- calcium manganese oxide (Ca6MnO8) (space group No. 225): ML-PBEsol+U refractive index 2.02
- strontium manganese uranium oxide (Sr2MnUO6) (space group No. 1): ML-r2SCAN+U and HSE06 refractive index 2.08
- silver molybdenum fluoride (Ag3Mo2F9) (space group No. 194): ML-r2SCAN+U+rVV10 and HSE06 refractive index 1.647
- Hf2TeS6 (space group No. 12): ML-r2SCAN and r2SCAN+rVV10 refractive index 3.01
- barium zinc neptunium oxide (Ba7ZnNp16O48) (space group No. 8): ML-B3LYP, of the electrons alone, at long wavelengths refractive index 2.04
- thallium gadolinium titanium oxide (TlGdTi2O6) (space group No. 31): ML-r2SCAN refractive index 2.45
- Gd3(BO3)Se3 (space group P-1): ML-r2SCAN and PBEsol refractive index 2.60
- Sr6CaGe(BO3)6 (space group R-3): ML-r2SCANh, of the electrons alone, at long wavelengths refractive index 1.70
- magnesium beryllium sulfide (Mg3BeS4) (space group No. 121): ML-r2SCAN refractive index 2.01
- Ni(VO3)2 (space group P21/c): ML-HSE06 refractive index 2.50
- Na4Li8Mn3SnGe2O15 (space group No. 63): ML-HSE06 refractive index 1.74
- Hf4Si3SnO15 (space group P21/c): ML-r2SCAN, of the electrons alone, at long wavelengths refractive index 1.97
- nickel manganese tungsten oxide (NiMnWO6) (space group No. 102): ML-r2SCAN+U and HSE06 refractive index 2.56
- Sm2NiPtO6 (space group Cm): ML-r2SCAN+U and HSE06 refractive index 2.26
- cesium niobium fluoride (CsNbF6) (space group No. 166): ML-HSE06 refractive index 1.420
- C4H12O3P2 (space group C2/c): ML-r2SCAN refractive index 1.534
- Na2SiO3 (space group No. 36): ML-r2SCAN refractive index 1.530
- AlSiO3 (space group No. 15): ML-r2SCANh, of the electrons alone, at long wavelengths refractive index 1.71
- LiBa4Si4N8F (space group No. 104): ML-r2SCAN refractive index 2.13
- Mg2BSbO6 (space group R3): ML-HSE06 refractive index 1.80
- Sr5(AsO4)3Cl (space group P63/m): ML-r2SCAN refractive index 1.72
- ordered Al0.5Ga0.5As0.5P0.5 (space group No. 3): ML-r2SCAN refractive index 3.01
- scandium tin tungsten oxide (ScSnWO6) (space group No. 102): ML-HSE06 refractive index 2.20
- indium molybdenum oxide (In2MoO6) (space group No. 150): ML-r2SCANh, of the electrons alone, at long wavelengths refractive index 2.23
- manganese gallium chromium oxide (Mn2GaCr3O8) (space group No. 166): ML-HSE06 refractive index 2.07
- SrAg3As2Br5F12 (space group Pmm2): ML-r2SCAN refractive index 1.74
- LaTi3Se6 (space group P-1): ML-r2SCANh, of the electrons alone, at long wavelengths refractive index 3.12
- yttrium tungsten oxide (Y2WO6) (space group No. 136): ML-r2SCAN+U, of the electrons alone, at long wavelengths refractive index 2.11
- Sm2SiO5 (space group Pnma): ML-HSE06 refractive index 1.86
- orthorhombic Sm2TiO5: ML-r2SCAN refractive index 2.04
- potassium nickel fluoride (KNiF5) (space group No. 14): ML-r2SCAN refractive index 1.647
- RbNb2PS10 (space group No. 52): ML-HSE06 refractive index 2.26